Estimates, from a fitted model

For each compound: ML-estimated rigidity modulus [GPa]; ML-estimated compression modulus [gigapascals]; ML-estimated formation enthalpy [eV per atom]; ML-estimated highest optical phonon frequency [cm⁻¹]
Pt0.9112Ga0.1013Mn0.975Te1.0125 (F-43m) 23.9 90 -0.52 218
Ba0.25Ca0.75GeO3 46.2 100 -2.64 888
cesium trifluorozincate (CsZnF3) 23.0 43 -2.86 415
Nd2Sm6Cr2O15 76 160 -3.51 660
VCr2 88 220 -0.01 398
Mg2Ge0.79Sn0.192Si0.008Sb0.01 42.9 52 -0.35 267
CaMg(GeO3)2 (C2/c) 60 110 -2.59 888
Zr4NbC4N 181 240 -1.19 690
La0.08Y1.92PN 75 110 -1.75 457
Na3TbMo0.8Se1.2O6 24.8 52 -2.24 843
As5H3 11.1 15 0.09 1845
CsIn0.21Y0.79Te3O8 20.9 37 -1.77 798
ZrPdFe (P63/mmc) 57 150 -0.49 267
Ga0.95Al0.05As 45.6 74 -0.42 333
VCo 71 200 -0.18 236
Na5TeF3 20.9 36 -2.28 307
Co2CdO4 63 210 -1.35 659
BaCo2O4 37.2 100 -1.87 727
V2Ge2O7 (Fd-3m) 110 220 -2.26 822
NaBaAs 21.2 34 -0.99 177
SnGeTe3 12.0 28 -0.19 251
AsCa0.9Eu0.1Li 35.7 46 -1.16 375
Pd0.4875Ru0.4875Mn1.05Te0.975 27.1 78 -0.41 239
Fe0.5Mn0.5O 51 140 -1.73 456
Hf3N2O9 56 130 -2.43 1125
NbPPb2O8 36.2 74 -2.13 1098
Cs3PS3 6.9 15 -1.21 503
Hf2Ag 51 120 -0.10 171
Ir4Ge0.25Si4.75 90 220 -0.61 469
Ti3Si0.2Ge0.8C2 133 180 -0.90 677
ZrAlCu2 55 120 -0.40 273
beryllium ferrite (BeFe2O4) 82 190 -2.08 834